Neural-network predictions for known or invented materials (not calculations):

We ran ML-r2SCAN+rVV10 on the (0001) surface of Na6ZnO4 (P63mc) and found that its ionization energy is 2.63 eV.

We ran ML-r2SCAN meta-GGA on the ZnF2·H2O(110) surface (Cmcm) and found that its ionization energy is 8.09 eV.

When the Bi2HgZr3Se2S8(103) surface (Pm) is calculated with ML-r2SCAN meta-GGA, the ionization energy is 5.86 eV.

We ran ML-r2SCAN meta-GGA on the (11-2) surface of CsTaS3 (P21) and found that its ionization energy is 5.30 eV.

When the (001) surface of Cs3K2Sr10I25 (I4/mcm) is calculated with ML-r2SCAN+rVV10, the ionization energy is 5.95 eV.

We ran ML-r2SCAN meta-GGA on the In4K3Ge7Br3O17(010) surface (Pca21) and found that its ionization energy is 5.22 eV.

When the TiGa2Li2GeS8(110) surface (P2221) is calculated with ML-r2SCAN meta-GGA, the ionization energy is 6.13 eV.

When the (10-17) surface of lead orthovanadate (Pb3V2O8) (R-3m) is calculated with ML-r2SCAN+rVV10, the ionization energy is 6.33 eV.

We ran ML-r2SCAN meta-GGA on the (111) surface of SrIn2Cr3O11 (Pn-3) and found that its ionization energy is 5.77 eV.

We ran ML-r2SCAN meta-GGA on the CsB11O17(0001) surface (P63/mmc) and found that its ionization energy is 6.45 eV.

We ran ML-r2SCAN meta-GGA on the ordered ZnSe0.2S0.8(11-20) surface (R3m) and found that its ionization energy is 6.13 eV.

We ran ML-r2SCAN meta-GGA on the BAlSb2(112) surface (P-4m2) and found that its ionization energy is 4.78 eV.

We ran ML-r2SCAN meta-GGA on the (100) surface of GaCuO(PO4) (P-1) and found that its ionization energy is 7.10 eV.

We ran ML-r2SCAN meta-GGA on the Mg3Si6As8(110) surface (P4332) and found that its ionization energy is 5.22 eV.

We ran ML-r2SCAN meta-GGA on the Al2Ca3S6(131) surface (C2/m) and found that its ionization energy is 5.52 eV.

When the ordered BeS0.25Se0.75(102) surface (I-42m) is calculated with ML-r2SCAN+rVV10, the ionization energy is 6.36 eV.